- RhGe₂ [No. 14], (100) slab: ML-r2SCAN meta-GGA surface energy γ 1.08 J/m²
- Sr on AlGaN2(10-10): ML-r2SCAN meta-GGA interfacial energy 0.31 J/m²
- Mg(101̄0)/single-layer SnS junction: ML-r²SCAN+rVV10 unrelaxed interfacial cleavage energy 0.66 J/m²
- a-Hf₀.₆₅P₀.₁₉Sc₀.₁₆O₂.₀₂: ML-r²SCAN with HSE06's shift (remark: a learned potential made the glass; this method failed a lab check) estimated optical band gap (Tauc) 5.70 eV
- hexagonal In₂Se₃(101̄0) covered by cubic Rb₂TeCl₆(100): ML-r²SCAN+rVV10 with HSE06 band edges valence band offset ΔEv (positive if lower in In₂Se₃) -0.90 eV
- SnGeIrPdS8 [C2/m]: ML-r²SCAN+rVV10 bulk elastic modulus 49.0 GPa
- Pb₂YS₃ [No. 164]: ML-r2SCAN meta-GGA estimated energy band gap 0.00 eV
- face-centered cubic Ag(111) deposited on orthorhombic RuGa₂(111), fit 2: ML-r²SCAN+rVV10 with HSE06 band edges (remark: this method failed a lab check) Schottky barrier Φn 0.87 eV
- melilite-type Ba₂ZnGe₂O₇, nitrogen dopant on an oxygen site: ML-DD-RSH-CAM (remark: further charges may be stable) (0/1−) level relative to the valence band maximum 3.90 eV
- Al₂O₃ with a LaPt metal gate, interfacial oxygen 4.5 nm⁻²: ML-r2SCAN meta-GGA (remark: a learned potential made the glass) work of separation with slabs frozen at the interface geometry 2.79 J/m²
- Sb₄ON₃ [No. 221]: ML-r2SCAN meta-GGA direction-averaged coefficient of linear thermal expansion (CLTE) at 300 K 16.0 ppm/K
- Nb [No. 229], dilute Pt solute: ML-r2SCAN meta-GGA solution energy relative to the elemental solute -1.91 eV